{"compound": "Tl3HgF7", "space_group": "Cm", "method": "ML-DFT-HSE06", "predicted band gap [eV]": 2.98}
{"compound": "Zr₄₇Si₂₆N₂₇ glass", "method": "ML-DFT-r2SCAN", "remark": "a learned potential made the glass; the modulus is about 15% above a fully relaxed glass's", "Young's modulus [GPa]": 156}
{"compound": "a-Al₂O₃ covered by crystalline MoRu", "method": "ML-DFT-r2SCAN", "remark": "a learned potential made the glass; this method failed a lab check", "effective work function [eV]": 4.44}
{"compound": "Ir₂CaLiGe₂", "space_group": "No. 31", "method": "ML-DFT-r2SCAN", "shear modulus [GPa]": 51}
{"compound": "Si0.46875Ge0.53125/Ge0.875Sn0.125 on Ge(110)", "method": "ML-HSE06 + spin-orbit coupling", "remark": "this method failed a lab check", "hole barrier from the first layer into the second [eV]": -0.57}
{"compound": "Re₃MoHf₂", "space_group": "No. 8", "system": "(110) surface", "method": "ML-DFT-r2SCAN", "surface energy [J/m2]": 3.07}
{"compound": "(Ta₂O₅)₀.₅₀₄(HfO₂)₀.₂₈₆(ZrO₂)₀.₂₁₁ glass", "method": "ML-r2SCAN+rVV10", "remark": "a learned potential made the glass", "formation energy [eV/atom]": -3.23}
{"compound": "amorphous Al0.8Si0.2O1.37N0.15 on GaN", "method": "ML-r2SCAN with hybrid band edges", "remark": "a learned potential made the glass; this method failed a lab check", "electron barrier [eV]": 2.80}